Estimated by a model fitted to DFT

| Crystal | Theory | Remark | Ideal work of separation [J m-2] |
|---|---|---|---|
| CaCN2(11-20)/CaZrO3(010) interface | surrogate r2SCAN+rVV10 | - | 1 |
| LaCd(111)/CaMg2Bi2(0001) interface | surrogate r2SCAN+rVV10 | this method failed a lab check: work of separation | 1.4 |
| CoGe2(201)/Nb2GaC(0001) interface | surrogate r2SCAN+rVV10 | - | 4.5 |
| MnPt(001)/LaPt2(111) interface | surrogate r2SCAN+rVV10 | - | 3 |
| NbRh3(111)/rhombohedral Al2O3(0001) interface | surrogate r2SCAN+rVV10 | this method failed a lab check: work of separation | 2.1 |
| TaB2(10-11)/Cu6Sn5(001) interface | surrogate r2SCAN+rVV10 | - | 2 |
| AlPO4(0001)/AlGaN2(100) [wurtzite (11-20)] interface | surrogate r2SCAN+rVV10 | - | 1.7 |
| AgBr(100)/Bi2In4S9(100) interface | surrogate r2SCAN+rVV10 | - | 0.4 |
| I4/mmm TiAl3(001) on P63/mmc CuS(0001) | surrogate r2SCAN+rVV10 | - | 2.8 |
| Sc5Ge3(0001)/FePd(001) interface | surrogate r2SCAN+rVV10 | - | 3.3 |
| P42/nmc ZrO2(101) on R-3c IrF3(10-14) | surrogate r2SCAN+rVV10 | - | 2.5 |
| R-3c Ni3C(01-12) on Fm-3m Au(111) | surrogate r2SCAN+rVV10 | - | 3.3 |
| Ni3Se2(10-11)/ZnSb2O6(100) interface | surrogate r2SCAN+rVV10 | this method failed a lab check: work of separation | 0.7 |
| SnNb2O6(100)/K2Te(111) interface | surrogate r2SCAN+rVV10 | - | 0.8 |
| CuInSe2(101)/ErNiSb(110) interface | surrogate r2SCAN+rVV10 | - | 1.4 |
| YbPd(110)/In2Si2O7(110) interface | surrogate r2SCAN+rVV10 | this method failed a lab check: work of separation | 2 |
| Fm-3m CoSi2(111) on C2/c Ta6S(001) | surrogate r2SCAN+rVV10 | - | 4.1 |
| cubic TaN(100)/BaHI(001) interface | surrogate r2SCAN+rVV10 | this method failed a lab check: work of separation | 0.4 |
| Ni(100)/Mg2Sn(110) interface | surrogate r2SCAN+rVV10 | this method failed a lab check: work of separation | 2.5 |
| ZrN(100)/Nb3B4(001) interface | surrogate r2SCAN+rVV10 | - | 5.4 |
| SrSn2As2(0001)/Ta(100) interface | surrogate r2SCAN+rVV10 | - | 2.1 |
| RbSmS2(10-14)/TlBiS2(10-14) interface | surrogate r2SCAN+rVV10 | - | 0.9 |
| Pd(100)/Ti3Al(0001) interface | surrogate r2SCAN+rVV10 | - | 5.4 |
| Cr2AlC(0001)/Pt2Ge(11-21) interface | surrogate r2SCAN+rVV10 | - | 4.4 |